Surrogate-model predictions (not first-principles results).

With ML-r2SCAN, we obtain for F in Au at 550 K a free energy of solute segregation to grain boundaries of -0.46 eV.
Calculations on B in Al at 800 K with ML-r2SCAN yield a free energy of solute segregation to grain boundaries of -0.77 eV.
With ML-r2SCAN, we obtain for Sn in Ru at 600 K a free energy of solute segregation to grain boundaries of -0.70 eV.
With ML-r2SCAN, we obtain for Al alloyed with Nb (T = 900 K) a free energy of solute segregation to grain boundaries of -0.36 eV.